Estimates for ideal, clean interfaces

Fd-3m LiGa(110) on Aea2 Si2CN4(100)
functional: estimated r²SCAN+rVV10
remark: this method failed a lab check: work of separation
work of separation: 1.32 J/m²

Sm (0001) (P6_3/mmc)/Ni2Ge (100) (Pnma)
functional: estimated r²SCAN+rVV10
work of separation: 3.2 J/m²

Ti (0001) (P6_3/mmc)/RhSi (100) (P2_13)
functional: estimated r²SCAN+rVV10
work of separation: 4.34 J/m²

TiC (100) (Fm-3m)/Hf5Te4 (110) (I4/m)
functional: estimated r²SCAN+rVV10
work of separation: 1.32 J/m²

Y2C3 (110) (I-43d)/In2Se3 (10-10) (P6_1)
functional: estimated r²SCAN+rVV10
remark: this method failed a lab check: work of separation
work of separation: 2.04 J/m²

Pm-3m FeNi3(111) on P63/mmc Na3P(10-10)
functional: estimated r²SCAN+rVV10
remark: this method failed a lab check: work of separation
work of separation: 1.39 J/m²

ZnGeAs2 (110) (I-42d)/PbTe (110) (Fm-3m)
functional: estimated r²SCAN+rVV10
work of separation: 0.55 J/m²

P-6m2 NbN(10-10) on P6/mmm YCu5(0001)
functional: estimated r²SCAN+rVV10
work of separation: 2.81 J/m²

LaPt2 (100) (Fd-3m)/MoN (10-10) (P6_3mc)
functional: estimated r²SCAN+rVV10
work of separation: 2.87 J/m²

ScRh3 (100) (Pm-3m)/Ta (110) (Im-3m)
functional: estimated r²SCAN+rVV10
work of separation: 6.34 J/m²

Ti3AlC2 (0001) (P6_3/mmc)/CsAgO (110) (I4/m)
functional: estimated r²SCAN+rVV10
remark: this method failed a lab check: work of separation
work of separation: 3.3 J/m²

ThO2 (110) (Fm-3m)/BaSnO3 (110) (Pm-3m)
functional: estimated r²SCAN+rVV10
work of separation: 1.52 J/m²

Cu(111) on SrHfO3(001) (orthorhombic perovskite structure)
functional: estimated r²SCAN+rVV10
remark: this method failed a lab check: a work of adhesion's change between two substrates
work of separation: 1.15 J/m²

P6/mmm MgB2(10-11) on P63/mmc Mo2GaC(0001)
functional: estimated r²SCAN+rVV10
work of separation: 4.28 J/m²

VTc (110) (Pm-3m)/HoTe (100) (Fm-3m)
functional: estimated r²SCAN+rVV10
work of separation: 2.36 J/m²

Ibam Ba2ZnAs2(010) on Pn-3m SiC2N4(100)
functional: estimated r²SCAN+rVV10
work of separation: 0.88 J/m²

YCu5 (0001) (P6/mmm)/WSi2 (110) (I4/mmm)
functional: estimated r²SCAN+rVV10
work of separation: 3.56 J/m²

HfIr3 (111) (Pm-3m)/TiAl (101) (P4/mmm)
functional: estimated r²SCAN+rVV10
work of separation: 5.5 J/m²

FeSn (10-10) (P6/mmm)/ZrMo2 (110) (Fd-3m)
functional: estimated r²SCAN+rVV10
work of separation: 3.4 J/m²

Ag (110) (Fm-3m)/YbSi2 (11-20) (P6/mmm)
functional: estimated r²SCAN+rVV10
work of separation: 1.72 J/m²

Pm-3n V3Si(110) on P-4m2 InGaSb2(001) [zincblende (100)]
functional: estimated r²SCAN+rVV10
remark: this method failed a lab check: work of separation
work of separation: 2.95 J/m²

Ti5Al2C3 (0001) (R-3m)/Rh2P (100) (Fm-3m)
functional: estimated r²SCAN+rVV10
work of separation: 5.56 J/m²

LaZn5 (0001) (P6/mmm)/NaCl (110) (Fm-3m)
functional: estimated r²SCAN+rVV10
remark: this method failed a lab check: work of separation
work of separation: 0.59 J/m²

Fm-3m Pt(110) on Fm-3m NiSi2(111)
functional: estimated r²SCAN+rVV10
work of separation: 4.48 J/m²

P-62m Pd2Si(10-10) on P63/m Ti3Se4(10-10)
functional: estimated r²SCAN+rVV10
work of separation: 1.75 J/m²

Fm-3m NiSi2(111) on R-3m Bi(0001)
functional: estimated r²SCAN+rVV10
work of separation: 0.62 J/m²

W2B (001) (I4/mcm)/IrGe (011) (Pnma)
functional: estimated r²SCAN+rVV10
work of separation: 4.21 J/m²

FePd (001) (P4/mmm)/Cu2HgGeS4 (001) (I-42m)
functional: estimated r²SCAN+rVV10
remark: this method failed a lab check: work of separation
work of separation: 2.54 J/m²

P-3m1 CaI2(0001) on Fm-3m CaF2(111)
functional: estimated r²SCAN+rVV10
work of separation: 0.19 J/m²

Pm-3m ZrIr3(110) on Cmmm Ta5B6(010)
functional: estimated r²SCAN+rVV10
work of separation: 5.96 J/m²

CoGa (110) (Pm-3m)/YSi (010) (Cmcm)
functional: estimated r²SCAN+rVV10
work of separation: 2.35 J/m²

NiS (10-11) (R3m)/NiSi2 (111) (Fm-3m)
functional: estimated r²SCAN+rVV10
work of separation: 1.6 J/m²